crystal  space group  method  intensity reflection coefficient at 650 nm [%]
La2Zn3Ni4Ge9  Cmc21  ML-DFT-r2SCAN  55.7
ordered Zr0.8Ti0.2Rh  P4/mmm  ML-DFT-r2SCAN  52.8
Co6NbIr5  Cmmm  ML-DFT-r2SCAN  66.0
SrY2Fe4Ga2  C2/m  ML-DFT-r2SCAN  52.8
PdGa3Al12  Cmmm  ML-DFT-r2SCAN  85.8
Mn5Tl2Fe5P4  P-3m1  ML-DFT-r2SCAN  52.1
TaMn7Al7ZnGa8  C2/c  ML-DFT-r2SCAN  56.0
MnTiSnC  P63mc  ML-DFT-r2SCAN  52.3
Ti4V2Si3C3  C2/c  ML-DFT-r2SCAN  48.0
Ba2Ru4ZnAs3  P-4m2  ML-DFT-r2SCAN  49.4
Hf3ZrMn3Fe  Imma  ML-DFT-r2SCAN  56.9
SrCaZn  P4/nmm  ML-DFT-r2SCAN  73.5
Zr4AuAl5  P4/mmm  ML-DFT-r2SCAN  51.9
Pd5Au2Sc2  C2/m  ML-DFT-r2SCAN  52.5
Sr3Y3Si8Sn4  Pm  ML-DFT-r2SCAN  53.5
Hf2Mg5Zr3Ga5  R-3m  ML-DFT-r2SCAN  53.3